formula & space group & theory & plasmonic quality −ε1/ε2 at 633 nm \\
\hline
Mo5SbRh6 & P-31m & ML-r²SCAN & 0.07 \\
BaRh4P2 & P4_2/mnm, No. 136 & ML-r²SCAN & 0.23 \\
Y2Pt3ZrAs4 & Cmmm, No. 65 & ML-r²SCAN & 0.01 \\
BaAlN & P4/nmm, No. 129 & ML-r²SCAN & 0.06 \\
LaMgZn2 & P6_3/mmc, No. 194 & ML-r²SCAN & 0.25 \\
SrTbIn3Ge3 & P6_3/mmc, No. 194 & ML-r²SCAN & 0.01 \\
Ba2Pt2PbGe & P4/nmm & ML-r²SCAN & 0.17 \\
PdSi6Zn & P-6m2 & ML-r²SCAN & 0.03 \\
NiZn2Al5 & C2/m, No. 12 & ML-r²SCAN & 0.34 \\
PdIn2Au & I4/mmm & ML-r²SCAN & 1.10 \\
O2ScZn5 & I4/mmm, No. 139 & ML-r²SCAN & 0.27 \\
Ca9Mg7Zr5Zn3 & I4_1md, No. 109 & ML-r²SCAN & 0.54 \\
AgBi & P4/nmm, No. 129 & ML-r2SCAN+rVV10 & 0.49 \\
Sr6Cu2In & Immm, No. 71 & ML-r²SCAN & 0.64 \\
LaEuCu14Ni4 & Amm2, No. 38 & ML-r²SCAN & 0.43 \\
ZrCuAg2 & Pmm2, No. 25 & ML-r²SCAN & 0.56 \\
CoSb3Pd2Rh3 & C2/c, No. 15 & ML-r²SCAN & 0.08 \\
Na2YbYH2Pd7 & I-4m2, No. 119 & ML-r²SCAN & 0.08 \\
Zr3Re5Co & R-3, No. 148 & ML-r²SCAN & 0.12 \\
Hf2Zn3Ga4 & Cmce, No. 64 & ML-r²SCAN & 0.01 \\
Zn8In6CuRh & P-4m2, No. 115 & ML-r²SCAN & 0.95 \\
Pd2Fe4SnAs3 & P-4m2, No. 115 & ML-r²SCAN & 0.07 \\
Zr4C2As & P1, No. 1 & ML-r²SCAN & 0.00 \\
ZrPd3Au9 & C2/m, No. 12 & ML-r²SCAN & 0.19 \\
Sc3Pd2La & P4/mmm, No. 123 & ML-r²SCAN & 0.43 \\
ZrCo5P2 & Immm & ML-r²SCAN & 0.05 \\
NdCr5 & P6/mmm & ML-r²SCAN & 0.02 \\
BaY2La3 & P4/mmm, No. 123 & ML-r²SCAN & 0.36 \\
Sc5ZrAl2 & I4/mcm & ML-r²SCAN & 0.28 \\
LaRu2Al & Pmmm, No. 47 & ML-r²SCAN & 0.17 \\
Ti6Ga2As & Fm-3m & ML-r²SCAN & 0.02 \\
Ba2Y3ZnCu4Sn4O3 & P-4m2, No. 115 & ML-r²SCAN & 0.00 \\